# Surrogate-model predictions (not simulated directly)

Compound, Functional, Remark, Modulus of elasticity [GPa]
Al₀.₅₂B₀.₄₈O₁.₂₆₅N₀.₁₅₆ glass, ML-r2SCAN+rVV10, a learned potential made the glass, 106
86.4SiO₂·13.6In₂O₃ glass, ML-r2SCAN+rVV10, a learned potential made the glass, 67
70.3P₂O₅·9.9Ga₂O₃·19.8HfO₂ glass, ML-r2SCAN+rVV10, a learned potential made the glass, 59
In₄₉Se₅₁ glass, ML-r2SCAN+rVV10, a learned potential made the glass, 38.8
amorphous Ge30S37Si33, ML-r2SCAN+rVV10, a learned potential made the glass, 45.8
amorphous Al76Co15Mg9, ML-r2SCAN, a learned potential made the glass; the modulus is about 15% above a fully relaxed glass's, 106
Hf₃₃Mg₁₂H₅₅ glass (ρ = 1.864 g/cm³), ML-r2SCAN+rVV10, a learned potential made the glass, 96
glassy Fe₈₆Cu₈B₆, ML-r2SCAN, a learned potential made the glass; the modulus is about 15% above a fully relaxed glass's, 144
Al₀.₇Si₀.₃O₁.₂₄₁N₀.₂₇₂ glass, ML-r2SCAN+rVV10, a learned potential made the glass, 151
amorphous Si41Cr40Ca15Y4 oxynitride with 17% N, ML-r2SCAN+rVV10, a learned potential made the glass, 89
Ge₄₀Te₂₆S₃₄ glass, ML-r2SCAN+rVV10, a learned potential made the glass, 24.0
39.9Bi₂O₃·60.1PbO glass, ML-r2SCAN+rVV10, a learned potential made the glass, 30.6
amorphous Si62Ni38 oxynitride with 30% N, ML-r2SCAN+rVV10, a learned potential made the glass, 111
Si₅P₁₆Se₇₉ glass, ML-r2SCAN+rVV10, a learned potential made the glass, 13.2
Zr₀.₄Nb₀.₃₁Si₀.₂₉O₁.₅₁₄N₀.₄₂₇ glass, ML-r2SCAN+rVV10, a learned potential made the glass, 117
amorphous In51Sb24Al17Hf8 oxide, ML-r2SCAN+rVV10, a learned potential made the glass, 116
Hf₀.₇₂Na₀.₁₅Y₀.₁₃O₁.₂₄₄N₀.₃₁₁ glass, ML-r2SCAN+rVV10, a learned potential made the glass, 129
amorphous Sr73Zr14Hf13 oxide, ML-r2SCAN+rVV10, a learned potential made the glass, 66
amorphous Co33Ni41W12Si14, ML-r2SCAN, a learned potential made the glass; the modulus is about 15% above a fully relaxed glass's, 159
Ag₁₆Ge₃₂S₅₂ glass, ML-r2SCAN+rVV10, a learned potential made the glass, 35.4
65.8SnO₂·26.6P₂O₅·7.6ZnO glass, ML-r2SCAN+rVV10, a learned potential made the glass, 77
amorphous Fe53Ti34Ta6Mo7, ML-r2SCAN, a learned potential made the glass; the modulus is about 15% above a fully relaxed glass's, 118
glassy Ni₅₈Nb₂₃Ta₉B₁₀, ML-r2SCAN, a learned potential made the glass; the modulus is about 15% above a fully relaxed glass's, 148
amorphous Si50Al43Y7 oxide, ML-r2SCAN+rVV10, a learned potential made the glass, 90
66HfO₂·18SrO·16SiO₂ glass, ML-r2SCAN+rVV10, a learned potential made the glass, 109
19In₂O₃·34HfO₂·17Ga₂O₃·29.9SnO₂ glass, ML-r2SCAN+rVV10, a learned potential made the glass, 124
Ti₄₄N₁₄H₄₂ glass (ρ = 1.966 g/cm³), ML-r2SCAN+rVV10, a learned potential made the glass, 139
glassy Zr₅₂Ga₄₄Ag₄, ML-r2SCAN+rVV10, a learned potential made the glass, 102
glassy Ni₈₇W₉Zr₄, ML-r2SCAN, a learned potential made the glass; the modulus is about 15% above a fully relaxed glass's, 137
71.9ZnO·14.4Ga₂O₃·5.4Al₂O₃·8.4SnO₂ glass, ML-r2SCAN+rVV10, a learned potential made the glass, 102
Mg₀.₈₈Hf₀.₁₂O₀.₈₁₅N₀.₂₀₄ glass, ML-r2SCAN+rVV10, a learned potential made the glass, 130
amorphous Si90Mo10 oxide, ML-r2SCAN+rVV10, a learned potential made the glass, 64